Estimates, from a fitted model

For each compound: ML-estimated bandgap [eV]; ML-estimated coefficient of thermal conductivity [W/(cm K)]; ML-estimated Debye characteristic temperature [kelvins]; ML-estimated static dielectric constant; ML-estimated incompressibility [GPa]
KBa2NdLu4Se10 1.98 0.010 206 15 48.6
Al2SrS4 4.96 0.023 337 9 41.8
Li4Be3P3O12F (P-43n) 8.18 0.036 665 5.6 81
Bi2Se2.9S0.1 0.50 0.008 174 90 39.6
CaAgBiSe3 0.88 0.0049 195 38 46.5
BaEu2B2O6 2.58 0.029 331 11 75
Lu2Se0.2O2.8 4.66 0.056 374 13 151
Fe3Bi3AlPO13 2.43 0.021 362 24 96